Surrogate-model predictions

Compound & Theory & Remark & Work of separation [J/m²] \\
\hline
Fe(110) coating on Al-terminated Ti$_{2}$AlN(0001) & estimated r2SCAN+rVV10 & this method has passed no lab check, and failed one on pairs that react & 3.92 \\
LaMg(100) (Pm-3m)/SrMoO$_{4}$(101) (I4$_{1}$/a) & estimated r2SCAN+rVV10 & this method failed a lab check: work of separation & 1.25 \\
Ir$_{3}$Ge$_{7}$(100) (Im-3m)/TiAl(110) (P4/mmm) & estimated r2SCAN+rVV10 & - & 2.78 \\
Tl(0001) on CoSi(110) (FeSi structure) & estimated r2SCAN+rVV10 & this method has passed no lab check, and failed one on pairs that react & 1.31 \\